ML-DFT (r2SCAN) gives monoclinic NiMnAs2 (No. 11) a bulk modulus of 89 GPa.
ML-r²SCAN+rVV10 gives tetragonal BeHgSe2 (No. 122) (T = 300 K) a lattice contribution to thermal conductivity in the isotopically pure limit of 1.4 W m⁻¹ K⁻¹.
ML-DFT-PBEsol gives the (100) surface of MnSi (P213) a surface energy σ of 2.6 J m⁻².
ML-r²SCAN+rVV10 with HSE06 band edges gives the Pt3Sn(111)–ZnWO4(010) interface an n-type Schottky barrier height of 1.0 eV.